Compound; Symmetry; Case; Method; Remark; Result
Zn0.25Mg0.75S0.4375Te0.5625/AlAs0.375Sb0.625 heterostructure, strained to InP (001); -; -; ML-HSE06+SOC; this method failed a lab check; conduction band offset (AlAs0.375Sb0.625 relative to Zn0.25Mg0.75S0.4375Te0.5625) 0.0 eV
MgGeP2(001) [I-42d]/IrF3(01-12) [R-3c] heterointerface; -; -; ML-r²SCAN+rVV10 with HSE06 band edges; -; valence band offset (MgGeP2 relative to IrF3) 0.2 eV
Au5BO4 (011) surface; #14; -; ML-r2SCAN meta-GGA; -; WF 6.0 eV
IrPOS3; #12; -; ML-r²SCAN+rVV10; -; effective mass of holes 1.3 m0
cubic KY3F10; -; Nd-for-Y substitution (Nd_Y); ML-r²SCAN with HSE06 band edges; "further charges may be stable; 4f levels left out"; donor level (+/0) above Ev 2.1 eV
ErBi on AlGaN2(0001); -; -; ML-r2SCAN meta-GGA; -; areal energy density of the interface 0.5 J/m²
ScGa8V7O24; P-3m1; (01-11) surface; an ML model of the study of adsorption in HSE06+D4 (starting from r²SCAN's structures); -; energy change on hydrogen adsorption using the HSE06 hybrid functional with Grimme's D4 dispersion -0.6 eV
SbInS2; #26; -; ML-r²SCAN+rVV10; -; bulk modulus 33 GPa
LiTi7N8; Fm-3m; -; ML-r2SCAN meta-GGA; -; formation energy -1.9 eV/atom
Ca3Al2As4; C2/c; La on Al's site; ML-DD-RSH-CAM; further charges may be stable; donor level (+/0) above Ev 0.0 eV
In0.3125Ga0.6875As/In0.5Ga0.5P heterostructure, strained to GaAs (001); -; -; ML-HSE06+SOC; this method failed a lab check; valence band offset (In0.3125Ga0.6875As relative to In0.5Ga0.5P) 0.6 eV
melt-quenched amorphous Ge16P27Se57; -; -; ML-r²SCAN+rVV10; a learned potential made the glass; formation energy per atom -0.1 eV/atom
amorphous SiO2/HfO2 with a mixed-oxide dipole layer (75% B, 25% Dy); -; -; ML-r2SCAN meta-GGA; "a learned potential made the glass; this method failed a lab check; the HfO2 is largely crystalline"; gate threshold voltage shift -0.23 V
Sm/AlN(10-10) metal-semiconductor junction; -; -; ML-r²SCAN with HSE06 band edges; "this method failed a lab check; 4f levels left out"; n-type Schottky barrier height 2.3 eV
Au(111)–MnP-type NiGe(011) interface; -; -; ML-r²SCAN+rVV10; this method failed a lab check; W_sep 2.0 J/m²
TiIn11Te20; P4/mcc; -; ML-r2SCAN meta-GGA; -; electron-phonon resistivity at 300 K 158 μΩ·cm